Approximate values from a learned model

1. monolayer arsenene on Au(100): ML-r²SCAN+rVV10 work of adhesion W_adh for rigid separation 0.96 J/m²
2. Fe3O2F5 (P21/c, No. 14): ML-r²SCAN+U hole eff. mass 4.8 mₑ
3. bilayer NbTaV5: ML-r²SCAN+rVV10 (remark: this method failed a lab check) work of adhesion 0.404 J/m²
4. InAsP (P content 62.5%)/In0.3125Al0.6875As0.75Sb0.25 heterostructure (substrate: AlAs0.4375Sb0.5625(001)): ML-HSE06 + SOC (remark: this method failed a lab check) VBO (InAs0.375P0.625 − In0.3125Al0.6875As0.75Sb0.25) -0.19 eV
5. Ac(SeO4)F (P2): ML-HSE06 estimated E_gap 6.11 eV
6. CaBe5P4 (P2/m), P on Ca's site: ML-r²SCAN+rVV10 with HSE06 band edges (remark: further charges may be stable) charge-state transition level (0/+1) referenced to the VBM 0.53 eV
7. CoCu4P2 (Cmcm): ML-r²SCAN+rVV10 formation enthalpy -0.10 eV atom⁻¹
8. ordered In0.5Al0.5Sb (P-4m2, No. 115), substitutional Mg on the In site: ML-r²SCAN+rVV10 with HSE06 band edges (remark: further charges may be stable) charge-state transition level (-1/0) referenced to the VBM 0.02 eV
9. film of Nb3Te4 on AlGaN2(10-10): ML-r²SCAN with HSE06 band edges (remark: this method failed a lab check) E_c − E_F at the interface 1.80 eV
10. film of a-BeO on In2AsP: ML-r²SCAN with hybrid band edges (remark: a learned potential made the glass; this method failed a lab check) CBO (BeO − In2AsP) 4.43 eV
11. KAgO2 (Cmcm), at 300 K: ML-r²SCAN monoisotopic lattice thermal conductivity 5.6 W/(m K)
12. Bi6Ti3TeO18 (P1, No. 1), substitutional Sn on the Bi site, under the most favorable growth conditions for the defect: ML-r²SCAN with HSE06 band edges (remark: further charges may be stable) defect formation energy with E_F halfway between the VBM and CBM 1.77 eV
13. copper(II) gallate (Pmma, No. 51), (010)-oriented surface: ML-r²SCAN+U ionisation energy 6.68 eV
14. monolayer WSe2/IrTe2: ML-r²SCAN+rVV10 work of adhesion W_adh for rigid separation 0.32 J/m²
15. ordered SnTe0.75Se0.25 (Pnma, No. 62): ML-r²SCAN+rVV10 electron effective mass 0.240 mₑ
16. Ru(0001) on MgO(001) (rock salt structure): ML-r²SCAN+rVV10 with HSE06 band edges E_c − E_F at the interface 3.77 eV
17. monolayer ZrSe2 on Y(10-10): ML-r²SCAN+rVV10 work of adhesion W_adh for rigid separation 2.38 J/m²
18. BV3O9 (C2/c, No. 15), (001)-oriented surface, from the bulk band edges: ML-HSE06 ionisation energy 9.41 eV
19. Ba2Cu2UTe5 (C2/m, No. 12): ML-r²SCAN+rVV10 formation enthalpy -1.20 eV atom⁻¹
20. Zr3Mn in contact with a-SiO2: ML-r²SCAN (remark: a learned potential made the glass) work of adhesion W_ad for rigid separation 2.87 J/m²
21. NiGeS (Pca21, No. 29): ML-r²SCAN (remark: without LO-TO splitting) ω_max(Γ) 363 1/cm
22. PtOsSc (P-62m, No. 189): ML-r²SCAN compression modulus 219 GPa
23. Zr3CuS (Cmcm, No. 63), (110)-oriented surface: ML-r²SCAN γ_surf 1.61 J/m²
24. Ca2BiCl (P63/mmc): ML-r²SCAN electron effective mass 0.42 mₑ